ML estimates for materials that may not exist

Calculations on Be2Ge9S20 in I-42m (temperature: 300) with ML-r²SCAN yield a direction-averaged phonon thermal conductivity of the isotopically pure crystal at 300 K from the Boltzmann transport equation with r2SCAN of 2.39 W m-1 K-1. With ML-r²SCAN, we obtain for Ca3CdO4 in Pm-3m (temperature: 300) a direction-averaged phonon thermal conductivity of the isotopically pure crystal at 300 K from the Boltzmann transport equation with r2SCAN of 13.0 W m-1 K-1. Calculations on orthorhombic VO(SbO4) in Pca21, no. 29 (at T = 300 K) with ML-r²SCAN+rVV10 yield a lattice thermal conductivity κl in the absence of isotopic disorder of 3.7 W m-1 K-1. With ML-r²SCAN, we obtain for cubic CuSc5S8 in F-43m, no. 216 a direction-averaged phonon thermal conductivity of the isotopically pure crystal at 300 K from the Boltzmann transport equation with r2SCAN of 4.4 W m-1 K-1. Calculations on tetragonal Nd3SmPa4O16 in P-4m2, no. 115 (at T = 300 K) with ML-r²SCAN yield a lattice thermal conductivity κl in the absence of isotopic disorder of 6.4 W m-1 K-1. With ML-r²SCAN+rVV10, we obtain for tetragonal Rb2HgTiS4 in I-4, no. 82 a direction-averaged phonon thermal conductivity of the isotopically pure crystal at 300 K from the Boltzmann transport equation with r2SCAN of 0.40 W m-1 K-1. Calculations on KAgCdS2 in P2/c with ML-r²SCAN+rVV10 yield a direction-averaged phonon thermal conductivity of the isotopically pure crystal at 300 K from the Boltzmann transport equation with r2SCAN of 0.67 W m-1 K-1. Calculations on cubic Cs2Si2O3Cr2 in P-43m, no. 215 (temperature: 300) with ML-r²SCAN yield a direction-averaged phonon thermal conductivity of the isotopically pure crystal at 300 K from the Boltzmann transport equation with r2SCAN of 1.40 W m-1 K-1. Calculations on orthorhombic ScAlV6O18 in Pnma, no. 62 with ML-r²SCAN yield a direction-averaged phonon thermal conductivity of the isotopically pure crystal at 300 K from the Boltzmann transport equation with r2SCAN of 1.98 W m-1 K-1. With ML-r²SCAN, we obtain for triclinic CdGa2Ag2GeTe3Se3 in P-1, no. 2 (at T = 300 K) a lattice thermal conductivity κl in the absence of isotopic disorder of 0.61 W m-1 K-1. With ML-r²SCAN+U, we obtain for tetragonal ZnFe3Cr8O16 in P-4m2, no. 115 (at T = 300 K) a lattice thermal conductivity κl in the absence of isotopic disorder of 20.4 W m-1 K-1. With ML-r²SCAN, we obtain for BaAu2(WO4)4 in C2/m (at 300 K) a lattice thermal conductivity κl in the absence of isotopic disorder of 2.48 W m-1 K-1. Calculations on triclinic CaY4BeAl2B2O14 in P-1, no. 2 (temperature: 300) with ML-r²SCAN yield a direction-averaged phonon thermal conductivity of the isotopically pure crystal at 300 K from the Boltzmann transport equation with r2SCAN of 3.7 W m-1 K-1. Calculations on rhombohedral InSiP in R3m, no. 160 with ML-r²SCAN yield a direction-averaged phonon thermal conductivity of the isotopically pure crystal at 300 K from the Boltzmann transport equation with r2SCAN of 28.4 W m-1 K-1. With ML-r²SCAN, we obtain for Rb2Gd2TiSi2O10 in R3 (at 300 K) a lattice thermal conductivity κl in the absence of isotopic disorder of 2.19 W m-1 K-1. With ML-r²SCAN+U, we obtain for monoclinic C10H20O2 in P21, no. 4 (at T = 300 K) a lattice thermal conductivity κl in the absence of isotopic disorder of 1.73 W m-1 K-1. Calculations on triclinic Al7Zn7GeAs7S9 in P-1, no. 2 (at T = 300 K) with ML-r²SCAN yield a lattice thermal conductivity κl in the absence of isotopic disorder of 10.4 W m-1 K-1. Calculations on monoclinic Sc3Bi3TeSeS8 in P21, no. 4 (temperature: 300) with ML-r²SCAN+rVV10 yield a direction-averaged phonon thermal conductivity of the isotopically pure crystal at 300 K from the Boltzmann transport equation with r2SCAN of 1.37 W m-1 K-1. With ML-r²SCAN+U+rVV10, we obtain for monoclinic LaBiMg6O9 in P21/m, no. 11 (at T = 300 K) a lattice thermal conductivity κl in the absence of isotopic disorder of 3.6 W m-1 K-1. Calculations on Ba3SiHgSe5 in P-4m2 (temperature: 300) with ML-r²SCAN+rVV10 yield a direction-averaged phonon thermal conductivity of the isotopically pure crystal at 300 K from the Boltzmann transport equation with r2SCAN of 0.76 W m-1 K-1. Calculations on orthorhombic SrNbVS4 in Pbcm, no. 57 with ML-r²SCAN yield a direction-averaged phonon thermal conductivity of the isotopically pure crystal at 300 K from the Boltzmann transport equation with r2SCAN of 5.7 W m-1 K-1. With ML-r²SCAN, we obtain for cubic LiMgIrH6 in P-43m, no. 215 (temperature: 300) a direction-averaged phonon thermal conductivity of the isotopically pure crystal at 300 K from the Boltzmann transport equation with r2SCAN of 3.8 W m-1 K-1. With ML-r²SCAN+rVV10, we obtain for rhombohedral Si3AsIrS11 in R-3, no. 148 (temperature: 300) a direction-averaged phonon thermal conductivity of the isotopically pure crystal at 300 K from the Boltzmann transport equation with r2SCAN of 4.3 W m-1 K-1. Calculations on orthorhombic Y8Sc4Ge9S36 in Pmn21, no. 31 (temperature: 300) with ML-r²SCAN yield a direction-averaged phonon thermal conductivity of the isotopically pure crystal at 300 K from the Boltzmann transport equation with r2SCAN of 0.85 W m-1 K-1.